* Sc3Sb2Se (Immm): ML-r2SCAN+rVV10 bulk modulus B 77 GPa
* Hf2IrZn (Fm-3m): ML-r2SCAN predicted energy band gap 0.00 eV